Li2ClH6 in P42/mnm, at 300 K | ML-r2SCAN+U | κL (isotopically pure) 4.0 W/(m K)
Ag2ZnSnTe4 in I-4, temperature: 300 | ML-r²SCAN | isotopically pure average lattice thermal conductivity at 300 K (r2SCAN, BTE) 1.68 W/(m K)
triclinic La3Ti2V6Fe3O25 in P-1, at 300 K | ML-r2SCAN+U | κL (isotopically pure) 2.82 W/(m K)
monoclinic MgTlP in P21/m, temperature: 300 | ML-r²SCAN | isotopically pure average lattice thermal conductivity at 300 K (r2SCAN, BTE) 1.43 W/(m K)
Cs2ZrF6 in P-3m1, at 300 K | ML-r²SCAN | κL (isotopically pure) 0.80 W/(m K)
tetragonal Ba3Fe2O6 in I4/mmm, at 300 K | ML-r2SCAN+U | κL (isotopically pure) 4.6 W/(m K)
Na3In2AlTe6 in I-42d, at 300 K | ML-r2SCAN+rVV10 | κL (isotopically pure) 0.48 W/(m K)
orthorhombic Rb3VSe3S in Pnma, at 300 K | ML-r2SCAN+rVV10 | κL (isotopically pure) 0.36 W/(m K)
Cd2PbSe4 in P4122, at 300 K | ML-r²SCAN | κL (isotopically pure) 1.57 W/(m K)
huntite-type lanthanum ferroborate, at 300 K | ML-r2SCAN+U | κL (isotopically pure) 3.9 W/(m K)
rhombohedral BaNiMo2O8 in R-3, at 300 K | ML-r²SCAN | κL (isotopically pure) 1.69 W/(m K)
PbY2O6 in P-31m | ML-r2SCAN+rVV10 | isotopically pure average lattice thermal conductivity at 300 K (r2SCAN, BTE) 7.2 W/(m K)
rhombohedral magnesium metasilicate in R-3, at 300 K | ML-r²SCAN | κL (isotopically pure) 25.8 W/(m K)
spinel ZnSc2S4, at 300 K | ML-r²SCAN | κL (isotopically pure) 9.1 W/(m K)
Li4Mo5O17 in P-1 | ML-r²SCAN | isotopically pure average lattice thermal conductivity at 300 K (r2SCAN, BTE) 1.39 W/(m K)
trigonal ZnAlON in P3m1, temperature: 300 | ML-r²SCAN | isotopically pure average lattice thermal conductivity at 300 K (r2SCAN, BTE) 68 W/(m K)
rhombohedral BiSbS3 in R3m | ML-r2SCAN+rVV10 | isotopically pure average lattice thermal conductivity at 300 K (r2SCAN, BTE) 1.62 W/(m K)
orthorhombic Ba5MgSc3P7 in Pnnm | ML-r²SCAN | isotopically pure average lattice thermal conductivity at 300 K (r2SCAN, BTE) 2.01 W/(m K)
monoclinic Ca4Y9B7S9O19 in C2/m, at 300 K | ML-r²SCAN | κL (isotopically pure) 2.20 W/(m K)
triclinic C34H28O2 in P-1 | ML-r²SCAN | isotopically pure average lattice thermal conductivity at 300 K (r2SCAN, BTE) 1.67 W/(m K)
tetragonal Mg2CdZnS4 in I-42m | ML-r2SCAN+rVV10 | isotopically pure average lattice thermal conductivity at 300 K (r2SCAN, BTE) 10.6 W/(m K)
triclinic Rb3Li2AlGe2S8 in P1, temperature: 300 | ML-r²SCAN | isotopically pure average lattice thermal conductivity at 300 K (r2SCAN, BTE) 0.56 W/(m K)
cubic Ho2Pd2O7 in Fd-3m, at 300 K | ML-r2SCAN+U | κL (isotopically pure) 12.5 W/(m K)
orthorhombic Tl2SnS3 in Pnma | ML-r²SCAN | isotopically pure average lattice thermal conductivity at 300 K (r2SCAN, BTE) 0.57 W/(m K)